Surrogate-model predictions

[surrogate HSE06] wurtzite beryllium oxide, V_{Be}–Na_{i} (remark: shallow levels aren't counted): (0/-) charge transition level below the CBM = 7.9 eV
[surrogate HSE06] IGZO in P2/m, La_{Ga}–Sn_{In}, atomically ordered alloy: pair binding energy for (La_{Ga}–Sn_{In})^{•} formed from La_{Ga}^{×} + Sn_{In}^{•} (isolated defects minus complex) = 0.07 eV
[estimated r²SCAN] zircon-type hafnium silicate in I41/amd, Pd_{i} diffusion, singly positive: migration barrier = 0.4 eV
[surrogate HSE06] molybdenite (molybdenum disulfide) in P63/mmc, Na_{Mo}–P_{S}: pair binding energy for neutral defects (isolated defects minus complex) = 1.22 eV
[estimated HSE06] baddeleyite-type hafnium oxide, Sr_{Hf}–Co_{i}: pair binding energy for neutral defects (isolated defects minus complex) = 5.78 eV
[ML-estimated HSE06] zinc-blende ZnTe in F-43m, Pd_{i} diffusion, net charge 0: migration barrier = 0.4 eV
[estimated r²SCAN] bcc tantalum in Im-3m, V_{Ta}-mediated N_{Ta} diffusion: migration barrier = 1.3 eV
[estimated HSE06] h-BN in P63/mmc, Lu on B's site next to Mg on B's site (remark: shallow levels aren't counted): (0/-) charge transition level above the VBM = 2.55 eV
[surrogate HSE06] α-alumina, Fe_{Al}–V_{Al} (remark: shallow levels aren't counted): (0/-) charge transition level above the VBM = 1.28 eV
[surrogate r²SCAN] GaAs in F-43m, Sr migration by the vacancy mechanism, zinc-blende, on Ga's site, paired with a vacancy of Ga, charge -4: migration barrier = 2.37 eV
[ML-r²SCAN] β-gallium oxide in C2/m, interstitial vanadium diffusion, doubly positive: migration barrier = 0.82 eV
[ML-estimated HSE06] beta-silicon nitride, Ba_{Si}–Li_{Si} (remark: shallow levels aren't counted): (0/-) charge transition level below the CBM = 4.51 eV
[ML-HSE06] tetragonal strontium titanate in I4/mcm, Re_{Ti}–Y_{Ti}: pair binding energy for (Re_{Ti}–Y_{Ti})^{••} formed from Re_{Ti}^{•••} + Y_{Ti}′ (isolated defects minus complex) = 0.08 eV
[ML-predicted HSE06] cubic indium oxide, B_{In}–Ca_{In}: pair binding energy for Fermi level in the middle of the gap (isolated defects minus complex) = 0.31 eV
[ML-predicted HSE06] SiC in F-43m, Ru migration by the interstitial mechanism, 3C, charge +1: migration barrier = 2.28 eV
[surrogate HSE06] bixbyite scandium oxide, Ba_{Sc}–I_{O}: pair binding energy for (Ba_{Sc}–I_{O})^{×} formed from Ba_{Sc}′ + I_{O}^{•} (isolated defects minus complex) = 0.82 eV
[estimated HSE06] rhombohedral perovskite lanthanum aluminate, Nb_{La}–P_{La} (remark: shallow levels aren't counted): (2-/3-) charge transition level above the VBM = 4.96 eV
[ML-estimated HSE06] magnesium oxide in Fm-3m, Ti_{Mg}–Y_{Mg} (remark: shallow levels aren't counted): (2+/+) charge transition level above the VBM = 4.37 eV
[ML-estimated HSE06] α-quartz silica, Re_{Si}–N_{i}: pair binding energy for Fermi level in the middle of the gap (isolated defects minus complex) = 2.79 eV
[ML-estimated r²SCAN] fluorite-type calcium fluoride in Fm-3m, Pt_{i} diffusion, net charge 0: migration barrier = 1.18 eV
[surrogate HSE06] sphalerite zinc selenide, As_{Zn}–In_{Zn} (remark: shallow levels aren't counted): (+/0) charge transition level above the VBM = 1.36 eV
[estimated HSE06] cubic yttrium oxide in Ia-3, Al_{Y}–S_{O}: pair binding energy for (Al_{Y}–S_{O})^{×} formed from Al_{Y}^{×} + S_{O}^{×} (isolated defects minus complex) = 1.15 eV
[surrogate HSE06] zinc-blende aluminum arsenide in F-43m, Sn_{i} diffusion, doubly positive: migration barrier = 1.45 eV
[ML-estimated HSE06] HZO in Pc, Fe_{Zr}–Zn_{Hf}, atomically ordered alloy (remark: shallow levels aren't counted): (3+/2+) charge transition level above the VBM = 0.22 eV